Values estimated by a neural network for known or invented materials (not simulated directly)

LaPd2As2 (space group I4/mmm, No. 139)
functional: ML-r²SCAN
room-temperature resistivity: 39.3 μΩ cm

Ba2Ho2Sn3Ge2B8 (space group P6/mmm)
functional: ML-r²SCAN
room-temperature resistivity: 20.7 μΩ cm

ZrCo4Cd (space group Amm2, No. 38)
functional: ML-r²SCAN
room-temperature resistivity: 39.4 μΩ cm

Zr2O (space group I41/amd, No. 141)
functional: ML-r²SCAN
room-temperature resistivity: 47 μΩ cm

NaZr6Ti9Ir3 (space group Cmm2, No. 35)
functional: ML-PBEsol with spin–orbit coupling
room-temperature resistivity: 117 μΩ cm

MnGaO2 (space group R-3m, No. 166)
functional: ML-r²SCAN
room-temperature resistivity: 24.7 μΩ cm

Y5Tl2B8 (space group R-3m)
functional: ML-r²SCAN
room-temperature resistivity: 37.0 μΩ cm

Y3Pa2Ga8Co4 (space group P2/c, No. 13)
functional: ML-r²SCAN
room-temperature resistivity: 101 μΩ cm

ZrRu2 (space group Fd-3m, No. 227)
functional: ML-GGA-PBEsol
room-temperature resistivity: 97 μΩ cm

ZrRh5 (space group P6/mmm, No. 191)
functional: ML-r²SCAN
room-temperature resistivity: 31.1 μΩ cm

Zr21Sc8Ir3O32 (space group P2, No. 3)
functional: ML-r²SCAN
room-temperature resistivity: 93 μΩ cm

SrIn (space group I4/mmm, No. 139)
functional: ML-r²SCAN
room-temperature resistivity: 36.8 μΩ cm

Be2Cu5Te6Rh3 (space group P-3m1, No. 164)
functional: ML-GGA-PBEsol
room-temperature resistivity: 53 μΩ cm

Nb6Al7 (space group R-3m, No. 166)
functional: ML-r²SCAN
room-temperature resistivity: 37.7 μΩ cm

BAgPd5 (space group P4/mmm, No. 123)
functional: ML-r²SCAN
room-temperature resistivity: 9.1 μΩ cm

Hf2Mn9NbV4Mo2 (space group Pm, No. 6)
functional: ML-r²SCAN
room-temperature resistivity: 65 μΩ cm

Pd3Li (space group P-31m, No. 162)
functional: ML-PBEsol with spin–orbit coupling
room-temperature resistivity: 18.2 μΩ cm

HfRuC (space group P-62m, No. 189)
functional: ML-r²SCAN
room-temperature resistivity: 47 μΩ cm

Ta3Ga8Ni18 (space group P2/m)
functional: ML-r²SCAN
room-temperature resistivity: 55 μΩ cm

Hf8N7 (space group Fm-3m, No. 225)
functional: ML-r²SCAN
room-temperature resistivity: 44.7 μΩ cm

Ti2Ta4C3As3 (space group C2/c, No. 15)
functional: ML-r²SCAN
room-temperature resistivity: 28.4 μΩ cm

HfTaWSb (space group Cmcm, No. 63)
functional: ML-r²SCAN
room-temperature resistivity: 44.9 μΩ cm

LaPt4Zn2 (space group I4/mmm, No. 139)
functional: ML-r²SCAN
room-temperature resistivity: 17.2 μΩ cm

Ca3La7Mg4Ni7 (space group Cmmm, No. 65)
functional: ML-r²SCAN
room-temperature resistivity: 99 μΩ cm

CeIrSi3 (space group I4mm)
functional: ML-r²SCAN
room-temperature resistivity: 41.2 μΩ cm

Zr2Sc2NbRu (space group P-6m2, No. 187)
functional: ML-PBEsol with spin–orbit coupling
room-temperature resistivity: 72 μΩ cm

YAl12 (space group I4/mmm, No. 139)
functional: ML-r²SCAN
room-temperature resistivity: 10.8 μΩ cm

Ca2ReC2 (space group Pnma, No. 62)
functional: ML-r²SCAN
room-temperature resistivity: 50 μΩ cm

Dy4Al2Fe3Co (space group P4/mmm, No. 123)
functional: ML-PBEsol with spin–orbit coupling
room-temperature resistivity: 78 μΩ cm

ScIn3Fe2Ag3Sn3 (space group P-3m1)
functional: ML-r²SCAN
room-temperature resistivity: 43.1 μΩ cm

NdFeSi2 (space group P21/m)
functional: ML-r²SCAN
room-temperature resistivity: 49 μΩ cm

Ba2CuCd (space group P63/mmc)
functional: ML-r²SCAN
room-temperature resistivity: 58 μΩ cm